Surrogate-model predictions

{"compound": "R-3c InF3(11-20) on P63/mmc WSe2(0001)", "method": "ML-predicted r2SCAN+rVV10", "work of interfacial separation [J/m2]": 0.33}
{"compound": "P-3m1 PtTe2 (0001)/Im-3m Cr (100) interface", "method": "ML-predicted r2SCAN+rVV10", "work of interfacial separation [J/m2]": 1.64}
{"compound": "Fd-3m YNi2 (110)/I-43d Y2C3 (110) interface", "method": "ML-predicted r2SCAN+rVV10", "work of interfacial separation [J/m2]": 2.85}
{"compound": "P4/mmm BaNb4O6(001) on P63/mmc Mg(0001)", "method": "ML-predicted r2SCAN+rVV10", "work of interfacial separation [J/m2]": 1}
{"compound": "Ca(001) on Sr-ended SrZrO3(010) (orthorhombic perovskite structure)", "method": "ML-predicted r2SCAN+rVV10", "remark": "this method failed a lab check: a work of adhesion's change between two substrates", "work of separation (WoS) [J/m2]": 0.7}
{"compound": "P63/mmc Ta4AlC3(0001) on Im-3m W(100)", "method": "ML-predicted r2SCAN+rVV10", "work of interfacial separation [J/m2]": 5.33}
{"compound": "I4/mcm CuAl2 (110)/P-6m2 GaSe (0001) interface", "method": "ML-predicted r2SCAN+rVV10", "remark": "this method failed a lab check: work of separation", "work of interfacial separation [J/m2]": 0.36}
{"compound": "P4/mmm MnAl (001)/Fm-3m Na2Te (111) interface", "method": "ML-predicted r2SCAN+rVV10", "remark": "this method failed a lab check: work of separation", "work of interfacial separation [J/m2]": 0.56}
{"compound": "Immm V3B4 (001)/C2/m TiO (20-1) interface", "method": "ML-predicted r2SCAN+rVV10", "work of interfacial separation [J/m2]": 5.55}
{"compound": "Fm-3m BaTe(100) on F-43m BeTe(100)", "method": "ML-predicted r2SCAN+rVV10", "work of interfacial separation [J/m2]": 0.62}
{"compound": "F-43m GaP (111)B/Pnma GeSe (100) interface", "method": "ML-predicted r2SCAN+rVV10", "work of interfacial separation [J/m2]": 0.7}
{"compound": "P42/mnm MoO2 (100)/P-62m CaAgAs (10-10) interface", "method": "ML-predicted r2SCAN+rVV10", "remark": "this method failed a lab check: work of separation", "work of interfacial separation [J/m2]": 1.21}
{"compound": "I41/amd TiO2 (101)/P21/m PbTi3O7 (100) interface", "method": "ML-predicted r2SCAN+rVV10", "work of interfacial separation [J/m2]": 1.2}
{"compound": "R-3m MgAl2Se4 (0001)/Pm-3m SrTiO3 (100) interface", "method": "ML-predicted r2SCAN+rVV10", "work of interfacial separation [J/m2]": 0.33}
{"compound": "P-6m2 TaN (11-20)/P63/mcm Nb5N6 (0001) interface", "method": "ML-predicted r2SCAN+rVV10", "work of interfacial separation [J/m2]": 2.63}
{"compound": "Fm-3m ThN (111)/Pm-3m Ti3AlN (111) interface", "method": "ML-predicted r2SCAN+rVV10", "work of interfacial separation [J/m2]": 3.32}
{"compound": "I4/mcm CuAl2 (110)/F-43m BAs (110) interface", "method": "ML-predicted r2SCAN+rVV10", "remark": "this method failed a lab check: work of separation", "work of interfacial separation [J/m2]": 1.53}
{"compound": "Fm-3m Co2FeSi (110)/Cmce Ga (001) interface", "method": "ML-predicted r2SCAN+rVV10", "work of interfacial separation [J/m2]": 2.78}
{"compound": "P-4m2 InGaSb2(100) [zincblende (110)] on Fd-3m Ag2MoO4(110)", "method": "ML-predicted r2SCAN+rVV10", "work of interfacial separation [J/m2]": 0.93}
{"compound": "F-43m BP(111)B on R-3 CaSnO3(0001)", "method": "ML-predicted r2SCAN+rVV10", "work of interfacial separation [J/m2]": 0.88}
{"compound": "R-3c InF3 (01-12)/Fd-3m Ge (110) interface", "method": "ML-predicted r2SCAN+rVV10", "work of interfacial separation [J/m2]": 1.16}
{"compound": "Ni(001) on Mo-ended Mo3Si(001) (A15 structure)", "method": "ML-predicted r2SCAN+rVV10", "remark": "this method has passed no lab check, and failed one on pairs that react", "work of separation (WoS) [J/m2]": 4.14}
{"compound": "Pnma Sr3GeO (100)/Cmc21 BaMgF4 (010) interface", "method": "ML-predicted r2SCAN+rVV10", "work of interfacial separation [J/m2]": 0.7}
{"compound": "P63/mmc Cd (0001)/Pm-3m LaMg (111) interface", "method": "ML-predicted r2SCAN+rVV10", "work of interfacial separation [J/m2]": 1.78}
{"compound": "C2/m TiO (20-1)/R-3m RbTmO2 (0001) interface", "method": "ML-predicted r2SCAN+rVV10", "remark": "this method failed a lab check: work of separation", "work of interfacial separation [J/m2]": 0.35}
{"compound": "P4/mmm NbRu (101)/I4/mmm Bi2O2Te (103) interface", "method": "ML-predicted r2SCAN+rVV10", "remark": "this method failed a lab check: work of separation", "work of interfacial separation [J/m2]": 2.51}
{"compound": "Pm-3m YPd3 (110)/R-3m NaInSe2 (11-20) interface", "method": "ML-predicted r2SCAN+rVV10", "remark": "this method failed a lab check: work of separation", "work of interfacial separation [J/m2]": 1.93}
{"compound": "I4/mmm TiGa3(001) on Fm-3m ThGe(100)", "method": "ML-predicted r2SCAN+rVV10", "work of interfacial separation [J/m2]": 2.17}
{"compound": "P63/mmc SrIn2P2 (0001)/Cmm2 V2MoO8 (010) interface", "method": "ML-predicted r2SCAN+rVV10", "work of interfacial separation [J/m2]": 1.8}
{"compound": "Im-3m Na (110)/P63/mmc V2AlC (10-10) interface", "method": "ML-predicted r2SCAN+rVV10", "work of interfacial separation [J/m2]": 0.94}
{"compound": "P63mc MoN(10-10) on P-43m Cu3NbSe4(100)", "method": "ML-predicted r2SCAN+rVV10", "remark": "this method failed a lab check: work of separation", "work of interfacial separation [J/m2]": 1.05}
{"compound": "P63/mmc Zr3Al3C5 (0001)/Fm-3m Pt (110) interface", "method": "ML-predicted r2SCAN+rVV10", "work of interfacial separation [J/m2]": 4.64}